* Ir(100) (Fm-3m) on an Ag2BaSnS4(001) (I222) substrate: ML-r2SCAN+rVV10 with HSE06 band edges (remark: this method failed a lab check) φBn 1.16 eV
* Ti3Al(10-10) (P63/mmc) on a Ta2O5(100) (C2/c) substrate, fit 2: ML-r2SCAN+rVV10 with HSE06 band edges (remark: this method failed a lab check) φBn 0.54 eV
* CrB(021) (Cmcm) on a HfO2(11-1) (P21/c) substrate, fit 2: ML-r2SCAN+rVV10 with HSE06 band edges (remark: this method failed a lab check) φBn 1.83 eV
* NbN(100) (Fm-3m) on a Si2N2O(110) (Cmc21) substrate: ML-r2SCAN+rVV10 with HSE06 band edges (remark: this method failed a lab check) φBn 3.74 eV